Calculated results with some random noise added

approximate DFT-r2SCAN gives chlorine interstitial migration in rutile TiO<sub>2</sub> (space group P4<sub>2</sub>/mnm) (singly positive) an energy barrier for migration along [0 0 1] of 1.41 eV.
approximate DFT-r2SCAN gives bromine interstitial migration in θ-Al<sub>2</sub>O<sub>3</sub> (space group C2/m) (singly negative) (remark: In r2SCAN a form with the displaced host atom further from the guest, or the host further rearranged, lies up to 0.5 eV below the lowest compact form) an energy barrier for migration along [0 1 0] of 0.54 eV.